Estimated by a model fitted to DFT

β-Si3N4 in P63/m, Na at an interstitial site and C on the Si sublattice on neighbouring sites by ML-predicted HSE06 => pair binding energy (C_Si(-2) + Na_i(-1) → C_Si–Na_i(-3)) 2.91 eV
monoclinic HfO2, Be on Hf's site next to S on O's site by estimated HSE06 (remark: shallow levels aren't counted) => 0/-2 level relative to the VBM 2.8 eV
3C-SiC, Be_Si substitution paired with antimony substituting for carbon by ML-estimated HSE06 (remark: shallow levels aren't counted) => ε(+2/+1) above the valence band maximum 0 eV
ZnSe in F-43m, Se-site S with an adjacent Se vacancy carrying total charge +2, zinc-blende by estimated HSE06 => rate-limiting migration barrier 1.53 eV
zinc-blende SiGe in F-43m, O substituting for Ge paired with an O_i interstitial, an ordered alloy by estimated HSE06 => charge-conserving binding energy for O_Ge(-2) + O_i(0) → O_Ge–O_i(-2) 1.25 eV
TiO2 in P42/mnm, As migration by the vacancy mechanism, rutile, on O's site, paired with a vacancy of O, charge -1 by ML-predicted r2SCAN => long-range migration barrier 2.67 eV
zinc-blende GaAs, Ga monovacancy next to an extra Mn atom between lattice sites by estimated HSE06 => energy lowering upon pairing, v_Ga(-2) + Mn_i(+1) → v_Ga–Mn_i(-1) 2.34 eV
quartz (SiO2) in No. 154, vanadium interstitial defect complexed with a zirconium-for-silicon substitution by estimated HSE06 => pair binding energy (Fermi level at the conduction band minimum, energy cost of separating the pair) 0.83 eV